Rough figures, taken from calculations and perturbed at random.

The Ec − EF at the interface that approximate r2SCAN+rVV10 with HSE06 band edges assigns to Pm-3m BaNbO3(100) on I4/mcm CsN3(110) (remark: this method failed a lab check: a barrier's change between two metals on one substrate) is about 0.70 eV.
If you need the Ec − EF at the interface for the AlAs (110)/NbAl3 interface (remark: this method failed its lab check), approximate r2SCAN with HSE06 band edges gives about 1.21 eV.
With the approximate r2SCAN with HSE06 band edges functional, the Ec − EF at the interface for the ZnO (000-1)/Li interface (remark: this method failed its lab check) works out to -0.16 eV.
We consider an Au (111) coating on NaCl (001), for which the approximate r2SCAN+rVV10 with HSE06 band edges Ec − EF at the interface is about 3.45 eV.
In the approximate r2SCAN with HSE06 band edges description of the Si (110)/Zr2Si interface, with Au segregation (remark: this method failed its lab check), the Ec − EF at the interface is 0.6 eV.
Entry for Cu2CdSiTe4 (001) covered by HoTl (100) (remark: this method failed a lab check: a barrier's change between two metals on one substrate; 4f levels left out): approximate r2SCAN+rVV10 with HSE06 band edges Ec − EF at the interface = 0.5 eV.
For ZnAl2O4 (100) covered by TbHg (100) (remark: this method failed a lab check: a barrier's change between two metals on one substrate; 4f levels left out), approximate r2SCAN+rVV10 with HSE06 band edges gives the Ec − EF at the interface as about 2.13 eV.
